Learned estimates of DFT results (not first-principles results)

ML-r²SCAN run on Pt₆Ir₂Ti₁₅Hf [P1, No. 1] finished: imaginary part of the interband dielectric function at 0.75 eV = 48.6